Machine-learning estimates, not calculations

* trigonal Ta2C(0001) on an orthorhombic BaCl2(001) substrate: ML-predicted r2SCAN+rVV10 (remark: this method failed a lab check: work of separation) work of interfacial separation 0.7 J/m2
* Fm-3m Co(100) on P4132 Mo3Al2C(100): ML-predicted r2SCAN+rVV10 work of interfacial separation 4.5 J/m2
* orthorhombic Pt2Ge3(001) on a cubic CuBr(110) substrate: ML-predicted r2SCAN+rVV10 (remark: this method failed a lab check: work of separation) work of interfacial separation 0.7 J/m2
* orthorhombic LiC(101) on an orthorhombic ZnGeN2(100) substrate: ML-predicted r2SCAN+rVV10 work of interfacial separation 1.1 J/m2
* trigonal MgAl2C2(0001) on a cubic CaS(100) substrate: ML-predicted r2SCAN+rVV10 work of interfacial separation 0.6 J/m2
* C2/m CuAl(10-1) on P4/nmm Bi2OS2(001): ML-predicted r2SCAN+rVV10 (remark: this method failed a lab check: work of separation) work of interfacial separation 1 J/m2
* Fm-3m Pt(111) on Pm-3m SrHg(110): ML-predicted r2SCAN+rVV10 work of interfacial separation 3.1 J/m2
* P4/mbm Mo3B2(100) on Pm-3m CsBr(100): ML-predicted r2SCAN+rVV10 (remark: this method failed a lab check: work of separation) work of interfacial separation 0.9 J/m2
* Fe(110) on RuO2(100) (rutile structure): ML-predicted r2SCAN+rVV10 (remark: this method has passed no lab check, and failed one on pairs that react) work of separation (WoS) 3.8 J/m2
* Zr(0001) on KBr(110) (rock salt structure): ML-predicted r2SCAN+rVV10 (remark: this method failed a lab check: a work of adhesion's change between two substrates) work of separation (WoS) 0.7 J/m2
* Im-3m Nb(110) on Pnma LaInO3(100): ML-predicted r2SCAN+rVV10 (remark: this method failed a lab check: work of separation) work of interfacial separation 3.1 J/m2
* tetragonal NbGa3(001) on a cubic Th(100) substrate: ML-predicted r2SCAN+rVV10 work of interfacial separation 2.7 J/m2
* F-43m ZnTe(100) on Pnnm CaCl2(100): ML-predicted r2SCAN+rVV10 work of interfacial separation 0.3 J/m2
* orthorhombic BaZnOS(110) on a rhombohedral NaLuS2(0001) substrate: ML-predicted r2SCAN+rVV10 work of interfacial separation 1.1 J/m2
* P-3m1 MgAl2C2(10-11) on R-3m RbNdS2(10-11): ML-predicted r2SCAN+rVV10 work of interfacial separation 0.5 J/m2
* rhombohedral Ni3Se2(10-11) on a cubic Al(100) substrate: ML-predicted r2SCAN+rVV10 work of interfacial separation 1.6 J/m2